ML-r²SCAN+rVV10 gives the (0001) surface of TlDyN2 in R-3m (from the bulk band edges) (remark: 4f levels left out) a VBM depth below vacuum of 4.36 eV.
ML-HSE06 + spin-orbit coupling predicts that In0.625Ga0.375As0.1875P0.8125/In0.9375Ga0.0625As0.75P0.25 on In0.5Ga0.5As(001) (remark: this method failed a lab check) has a conduction band offset E_c(In₀.₉₃₇₅Ga₀.₀₆₂₅As₀.₇₅P₀.₂₅) − E_c(In₀.₆₂₅Ga₀.₃₇₅As₀.₁₈₇₅P₀.₈₁₂₅) of -0.38 eV.
ML-DFT-r2SCAN gives Ca₂ZrVO₆ in C2/m, monoclinic a static dielectric constant κ of 59.4.
ML-r²SCAN+rVV10 predicts that Nb₂V₄GeSe₁₃ in Cmcm, orthorhombic has an estimated band gap E_g of 0.00 eV.
ML-r²SCAN+U gives the (01-1) surface of Cu3W2O8(OH)2 in P-1 a surface energy of 0.43 J/m^2.
ML-r²SCAN+rVV10 gives MgAs₄ in P2₁/c, monoclinic a mean κ_lat at 300 K with no phonon–isotope scattering (r2SCAN phonon BTE) of 4.3 W/(m K).
ML-r²SCAN+rVV10 gives amorphous Al53Zr25Hf12Si10 oxide (remark: a learned potential made the glass) a formation energy per atom of -3.37 eV per atom.
ML-r²SCAN+rVV10 gives AgHg2BS4 in Cm a K_0 of 58 GPa.
ML-DFT-r2SCAN gives the interface between largely disordered SrZr and a-Al₂O₃ (remark: a learned potential made the glass) an unrelaxed work of separation of 3.38 J/m^2.
ML-DFT-r2SCAN predicts that an ErPt₃/InP(001) stack has an interfacial energy per unit area (γ_int) of 0.20 J/m^2.
ML-DFT-HSE06 gives NdGaN₂ in I-42d, tetragonal (remark: 4f levels left out) an estimated band gap E_g of 3.08 eV.
ML-DFT-r2SCAN predicts that the (0001) facet of Sn₆ON in P-31c, trigonal has a surface energy of 0.22 J/m^2.